ML-r2SCAN with HSE06 band edges gives the Gd_i defect in Gd8Be3B6WO27 (space group Pca21) (Δμ at the growth limit of lowest defect ΔHf) (remark: further charges may be stable) a formation energy with the Fermi level at midgap of 2.9 eV.
ML-r2SCAN with HSE06 band edges gives F on O's site in Cu2WO4 (space group P-1) (in the growth that favours it most) (remark: further charges may be stable) a formation energy with the Fermi level at midgap of 1.2 eV.
ML-r2SCAN with HSE06 band edges predicts that the V_N defect in MgAl2SiN4 (space group I-42m) (Δμ at the growth limit of lowest defect ΔHf) (remark: further charges may be stable) has a formation energy with the Fermi level at midgap of 1.6 eV.
ML-r2SCAN with HSE06 band edges predicts that Nb on Th's site in ThTiO4 (space group I41/a) (in the growth that favours it most) (remark: further charges may be stable) has a formation energy with the Fermi level at midgap of 0.9 eV.
ML-r2SCAN with HSE06 band edges gives Pt on Sr's site in Sr2Zn2O2SeS (space group P3m1) (in the growth that favours it most) (remark: further charges may be stable) a formation energy with the Fermi level at midgap of 2.9 eV.
ML-r2SCAN with HSE06 band edges gives the Bi_i defect in rubidium metatitanate (space group Cmcm) (Δμ at the growth limit of lowest defect ΔHf) (remark: further charges may be stable) a formation energy with the Fermi level at midgap of 3.4 eV.
ML-r2SCAN+rVV10 with HSE06 band edges gives the In_Bi defect in Sr2MgBiSb (space group Cmc21) (Δμ at the growth limit of lowest defect ΔHf) (remark: further charges may be stable) a formation energy with the Fermi level at midgap of 1.0 eV.
ML-r2SCAN with HSE06 band edges gives Ga vacancy in BiGa24Al7N32 (space group P1) (in the growth that favours it most) (remark: further charges may be stable) a formation energy with the Fermi level at midgap of 5.1 eV.
ML-r2SCAN with HSE06 band edges predicts that the Zr_P defect in BaP10 (space group Cmc21) (Δμ at the growth limit of lowest defect ΔHf) (remark: further charges may be stable) has a formation energy with the Fermi level at midgap of 2.7 eV.
ML-r2SCAN+rVV10 with HSE06 band edges gives the V_Se defect in ordered Sr0.5Ca0.5Se (space group P4/nmm) (Δμ at the growth limit of lowest defect ΔHf) (remark: further charges may be stable) a formation energy with the Fermi level at midgap of -0.5 eV.
an ML model of the study of a defect (r2SCAN, against HSE06's band edges) gives interstitial Kr in Al2AsP (space group P-4m2) (remark: further charges may be stable) an E_f(defect) at EF = (EV + EC)/2 for the most favorable chemical potentials of 4.3 eV.
ML-r2SCAN with HSE06 band edges gives the V_Nb defect in NbRuSb (space group F-43m) (Δμ at the growth limit of lowest defect ΔHf) (remark: further charges may be stable) a formation energy with the Fermi level at midgap of 2.1 eV.
ML-r2SCAN with HSE06 band edges gives the K_Ba defect in BaIn2O4 (space group P21/c) (Δμ at the growth limit of lowest defect ΔHf) (remark: further charges may be stable) a formation energy with the Fermi level at midgap of 1.0 eV.
an ML model of the study of a defect (r2SCAN, against HSE06's band edges) gives the Mg_i defect in ordered CdSiSb0.5P1.5 (space group C2) (remark: further charges may be stable) an E_f(defect) at EF = (EV + EC)/2 for the most favorable chemical potentials of 2.3 eV.
an ML model of the study of a defect (r2SCAN+rVV10, against HSE06's band edges, with one trapped carrier's self-interaction removed) predicts that the Li_Mg defect in ordered Cs2Mg1.5Cd1.5Te4 (space group I222) (remark: further charges may be stable) has an E_f(defect) at EF = (EV + EC)/2 for the most favorable chemical potentials of -0.1 eV.
ML-r2SCAN with HSE06 band edges predicts that the Ge_Bi defect in α-bismuth tetratitanate (Δμ at the growth limit of lowest defect ΔHf) (remark: further charges may be stable) has a formation energy with the Fermi level at midgap of 1.7 eV.
ML-r2SCAN+rVV10 with HSE06 band edges predicts that the As_i defect in ordered Rb0.5Na2.5As (space group P3m1) (Δμ at the growth limit of lowest defect ΔHf) (remark: further charges may be stable) has a formation energy with the Fermi level at midgap of 1.1 eV.
ML-r2SCAN with HSE06 band edges predicts that the Li_i defect in NaSr3NbO6 (space group R-3c) (Δμ at the growth limit of lowest defect ΔHf) (remark: further charges may be stable) has a formation energy with the Fermi level at midgap of -0.2 eV.
an ML model of the study of a defect (r2SCAN+rVV10, against HSE06's band edges) gives the As_Te defect in Sc2GeTe4 (space group C2/m) (remark: further charges may be stable) an E_f(defect) at EF = (EV + EC)/2 for the most favorable chemical potentials of 0.5 eV.
an ML model of the study of a defect (r2SCAN+rVV10, against HSE06's band edges) predicts that the B_i defect in ZnIn2SnN4 (space group I-42m) (remark: further charges may be stable) has an E_f(defect) at EF = (EV + EC)/2 for the most favorable chemical potentials of 1.0 eV.
ML-r2SCAN with HSE06 band edges gives the F_O defect in Al4CdO7 (space group Pmn21) (Δμ at the growth limit of lowest defect ΔHf) (remark: further charges may be stable) a formation energy with the Fermi level at midgap of -0.2 eV.
an ML model of the study of a defect (r2SCAN+rVV10, against HSE06's band edges) gives the Pt_Sn defect in tritin tetraoxide (space group P21/c) (remark: further charges may be stable) an E_f(defect) at EF = (EV + EC)/2 for the most favorable chemical potentials of 2.7 eV.
ML-r2SCAN+rVV10 with HSE06 band edges predicts that Ta on P's site in Zn5Si28P4 (space group P2/m) (in the growth that favours it most) (remark: further charges may be stable) has a formation energy with the Fermi level at midgap of 3.4 eV.
ML-r2SCAN with HSE06 band edges predicts that the F_O defect in Cu4MoO5 (space group P21) (Δμ at the growth limit of lowest defect ΔHf) (remark: further charges may be stable) has a formation energy with the Fermi level at midgap of 1.0 eV.
ML-r2SCAN+rVV10 with HSE06 band edges predicts that the O_Cl defect in InSb2S4Cl (space group C2/m) (Δμ at the growth limit of lowest defect ΔHf) (remark: further charges may be stable) has a formation energy with the Fermi level at midgap of 0.9 eV.
ML-r2SCAN+rVV10 with HSE06 band edges gives Sb on Te's site in BiScTe3 (space group R3m) (in the growth that favours it most) (remark: further charges may be stable) a formation energy with the Fermi level at midgap of 0.0 eV.
ML-r2SCAN+rVV10 with HSE06 band edges gives the Se_Mg defect in ordered Mg0.75Cd0.25Se0.125S0.875 (space group P-4m2) (Δμ at the growth limit of lowest defect ΔHf) (remark: further charges may be stable) a formation energy with the Fermi level at midgap of 2.0 eV.
ML-r2SCAN with HSE06 band edges predicts that the Al_Ge defect in LiGeBO3 (space group Cc) (Δμ at the growth limit of lowest defect ΔHf) (remark: further charges may be stable) has a formation energy with the Fermi level at midgap of 2.8 eV.
ML-r2SCAN+rVV10 with HSE06 band edges predicts that C on P's site in CdInPS (space group R3m) (in the growth that favours it most) (remark: further charges may be stable) has a formation energy with the Fermi level at midgap of 2.7 eV.
ML-r2SCAN with HSE06 band edges gives S vacancy in NaHfS2F (space group P21/m) (in the growth that favours it most) (remark: further charges may be stable) a formation energy with the Fermi level at midgap of 0.2 eV.
an ML model of the study of a defect (r2SCAN, against HSE06's band edges) gives the Mg_Al defect in BaAl7P2AuN12 (space group Pmmn) (remark: further charges may be stable) an E_f(defect) at EF = (EV + EC)/2 for the most favorable chemical potentials of 0.5 eV.